A fitted model's guesses for real and hypothetical materials (not simulated directly).

Ca3I3Br2Cl (P21) / ML-HSE06 / predicted band gap: 5.19 eV
W3Ir deposited on alumina, with 4.5 interfacial O atoms per nm² / ML-r²SCAN (remark: a learned potential made the glass) / unrelaxed work of separation: 2.23 J/m²